In place of calculations or measurements, all entries below give a machine-learned model's estimate of what the named method would yield. Some random noise has been added.

With the estimated r²SCAN+rVV10 functional, the relaxed adhesion energy (work per area to split the interface, minimized over which surface keeps the impurity) for a layer of Ir (001) on a substrate of ReO3 (110) with 11.0 atoms of H per square nanometre sandwiched between them (remark: this method has passed no lab check, and failed one on pairs that react) works out to 0.36 J/m2.
The estimated r²SCAN+rVV10 functional places the relaxed separation energy per unit area for the Ag (111)/Ta-terminated tungsten carbide-type TaN (0001) stack with C impurities at 1.2e15 cm⁻² between the layers (remark: this method has passed no lab check, and failed one on pairs that react) at 1.13 J/m2.
Based on estimated DFT-r2SCAN, the work of separation after relaxation for Fe (110) in contact with Co-terminated CoSi (111) across an interface containing 1.4e15 atoms/cm² of O (remark: not checked against measurements) is estimated at about 1.6 J/m2.
The entry for an overlayer of Tl (0001) on TiC (001) with 10.0 O atoms per square nanometre at the buried interface (remark: this method has passed no lab check, and failed one on pairs that react) records the estimated r²SCAN+rVV10 relaxed separation work as 0.9 J/m2.
In the case of CuPd (110) deposited over O at 0.62 monolayer coverage on rutile-type GeO2 (110) (remark: not checked against measurements), the relaxed separation work (lower of the values for leaving the impurity on the film or on the substrate) from estimated DFT-r2SCAN is about 0.47 J/m2.
Within the estimated DFT-r2SCAN approximation, the relaxed separation work (lower of the values for leaving the impurity on the film or on the substrate) for the Nb (110)/NbB (111) interface after the addition of 4.9e14 Ti atoms per square centimetre (remark: not checked against measurements) takes the value about 3.2 J/m2.
